None of the values below was calculated or measured; each is a machine-learned estimate of what the named method would yield. Some random noise has been added.

We report the ML-estimated HSE06 capture energy (drop in energy on adding one neutral interstitial to the neutral cluster) for an extra Pd atom between lattice sites held at the vacancy-centred Sb3V cluster in silicon as 2.28 eV.
Within the ML-estimated HSE06 approximation, the trap binding energy (last interstitial only, all species neutral, positive if trapped) for a single Mn interstitial added to the C4V complex in silicon takes the value 1.89 eV.
The short answer is that the ML-estimated HSE06 association energy (energy released on pairing, with all species neutral) for an extra Au atom between lattice sites and a substitutional F atom on neighbouring sites in Si is about 3.54 eV.
In the ML-estimated HSE06 description of SiGe with an interstitial Cu atom sitting right next to one S atom in place of a host Si atom, the defect binding energy (pair and separate parts all uncharged, positive means bound) is 1.0 eV.
For the nearest-neighbour pair of an interstitial Zn atom and one Nb atom in an interstitial position in SiGe (F-43m), we find the ML-estimated HSE06 binding energy (cost of moving the two defects far apart, all species neutral) to be about 0.6 eV.
Using ML-estimated HSE06, we find that the defect-pair binding energy for the 1NN complex of Ni occupying one Ge site with F substituting for Ge in Ge (Fd-3m) (remark: all defects neutral) is 1.1 eV.
Method: ML-estimated HSE06; property: incremental binding energy (separate cluster and interstitial minus the combined complex, all neutral); structure: the vacancy-dopant cluster Ge4V in Si (Fd-3m) after capturing one F atom in an interstitial position; value: 1.8 eV.
The ML-estimated HSE06 value of the pair binding energy for the 1NN complex of La on the Ge sublattice with interstitial H in SiGe, ordered as zinc blende (the real alloy is random) (remark: all defects neutral) is 2.3 eV.
When the Al interstitial and the Ta_Ge substitutional defect side by side in SiGe is treated with ML-estimated HSE06, the neutral complex binding energy is about 1.41 eV.
Within ML-estimated HSE06, the total binding energy (fully separated minus clustered, neutral charge states throughout) for a complex of one vacancy and one C and three Zn on adjoining lattice sites in silicon comes to about 5.7 eV.
The total vacancy-dopant binding energy obtained with ML-estimated HSE06 for a vacancy with one S and three C on neighbouring lattice sites in Ge (Fd-3m) (remark: all defects neutral) is 3.2 eV.
We report the ML-estimated HSE06 binding energy (neutral pair relative to its separate neutral parts, positive if bound) for W at an interstitial site directly beside Mn at a site normally held by Si in SiGe (F-43m) as about 2.8 eV.
The value we adopt for the ML-estimated HSE06 association energy (energy released on pairing, with all species neutral) of Sr substituting for Si with the Br_Si substitutional defect as its nearest neighbour in SiGe, ordered as zinc blende (the real alloy is random) is 1.51 eV.
This section concerns the complex formed when one Ni atom in an interstitial position joins the vacancy-dopant cluster Se2V in silicon (remark: all defects neutral), whose interstitial trapping energy in ML-estimated HSE06 is 1.98 eV.
